ML-r2SCAN predicts that a La₂PH₂I(01-13) slab (P-3m1, trigonal) has an E_vac − E_VBM of 4.57 eV. ML-r2SCAN predicts that a MnP₄(10-1) slab (P-1, triclinic) (from the bulk band edges) has an E_vac − E_VBM of 5.29 eV. ML-r2SCAN predicts that K₄Ta₂O₇ (C2/m, monoclinic) has a hole mass of 6.6 m_e. ML-r2SCAN gives Ba₃Ga₂Al₄ (P-6m2, hexagonal) an ωp of 2.77 eV. ML-r2SCAN predicts that Na₂MgAlGe₂ (P-4m2, tetragonal) has an ωp of 3.65 eV. ML-r²SCAN+rVV10 predicts that a PbZrO₃ (100) (Pbam)/TiC (100) (Fm-3m) junction (remark: this method failed a lab check) has a work of separation (WoS) of 0.75 J/m². ML-r²SCAN+rVV10 gives Cu (111) on top of fluorite-type SrF₂ (111) (remark: this method failed a lab check) an interfacial cleavage energy of 0.45 J/m². an ML model of a learned potential gives glassy Ge₃₈Si₃₀Te₁₁Se₂₁ a specific mass of 4.29 g/cc. ML-r2SCAN gives BaCaBiN₂ (Pmmm, orthorhombic) a K0 of 34.3 GPa. ML-r2SCAN predicts that SrPdMnSn₂ (P4/nmm, tetragonal) has an ωp of 3.41 eV. ML-r2SCAN predicts that GeMn2Se3 (Immm) has a hole mass of 0.322 m_e. ML-r2SCAN predicts that Os₃Al on top of a-HfO₂, interfacial oxygen 7 nm⁻² (remark: a learned potential made the glass; this method failed a lab check) has an effective work function (EWF) of 4.56 eV. ML-r2SCAN predicts that melt-quenched amorphous Fe₄₀Co₃₃B₂₇ (remark: a learned potential made the glass; the modulus is about 15% above a fully relaxed glass's) has a tensile modulus of 196 GPa. ML-r2SCAN gives a Ti₂TaN₃(01-12) slab (P-3m1, trigonal) an E_surf of 1.44 J/m². ML-r²SCAN+rVV10 predicts that Ca₄HfTi₃O₁₂ (I4mm, tetragonal) has a predicted band gap of 2.72 eV. ML-r2SCAN predicts that dilute-limit Mn incorporation in Ag has an enthalpy of solution from the pure element of 0.21 eV. ML-r²SCAN with HSE06's shift predicts that glassy 53.4HfO₂-13.6Al₂O₃-22.7TiO₂-10.2SiO₂ (mol%) (remark: a learned potential made the glass; this method failed a lab check) has a predicted optical band gap (Tauc) of 4.35 eV. ML-r²SCAN+rVV10 predicts that glassy 66.2SnO₂-25Ga₂O₃-8.8ZnO (mol%) (remark: a learned potential made the glass) has an energy of formation ΔEf of -1.82 eV atom⁻¹. ML-r²SCAN+rVV10 predicts that a ZrSe₂ (0001) (P-3m1)/InP (111)B (F-43m) junction (remark: this method failed a lab check) has a work of separation (WoS) of 0.41 J/m². ML-r²SCAN+rVV10 predicts that monolayer ZrSe2 on TiC(100) has a work per unit area to rigidly separate the interface of 0.54 J/m². ML-r2SCAN predicts that Mn₆TiO₈ (Fm-3m, cubic) has a K0 of 147 GPa. ML-r2SCAN predicts that a Ca₃Nd₂Te₆(010) slab (Pc, monoclinic) (remark: 4f levels left out) has an E_vac − E_VBM of 5.09 eV. ML-r2SCAN predicts that a La₅Si₃/Cd₂SeTe (001) Schottky junction has an interfacial energy per unit area (γ_int) of -1.85 J/m². ML-r²SCAN+rVV10 with HSE06 band edges predicts that the TaS₂–ML α-In₂Se₃ (tetrahedral In down) interface (remark: this method failed a lab check) has an n-type barrier height of 1.38 eV. ML-r2SCAN gives glassy 72.3SiO₂-23MgO-4.7Ta₂O₅ (mol%) (remark: a learned potential made the glass) a per-atom formation energy of -2.91 eV atom⁻¹. ML-r²SCAN+rVV10, quasi-harmonic to first order gives Ni10In3Sn3 (P-62m) a mean linear thermal expansion coefficient at 300 K from r2SCAN of 13.3 ×10⁻⁶ K⁻¹. ML-r2SCAN predicts that the (110) surface of Sc5AgSi4 (P4/mmm) has an E_surf of 1.18 J/m². ML-r2SCAN predicts that CoIr₄ (I4/m, tetragonal) has a G-modulus of 198 GPa. ML-r²SCAN+rVV10 with HSE06 band edges predicts that Ir (001) on top of fluorite-type BaF₂ (110) has an n-type barrier height of 4.33 eV. ML-r²SCAN+rVV10 predicts that C₁₄H₆BiClAs₂O₄ (P-1, triclinic) has a hole mass of 5.6 m_e. ML-r²SCAN+rVV10 with HSE06 band edges predicts that a Sr₂ZnN₂ (001) (I4/mmm)/ScVO₄ (101) (I4₁/amd) stack has a VBM of Sr₂ZnN₂ relative to ScVO₄ of 3.38 eV. ML-r²SCAN+rVV10 predicts that glassy Zn₃₂Si₃₁S₃₇ (remark: a learned potential made the glass) has a gravimetric density of 3.32 g/cc.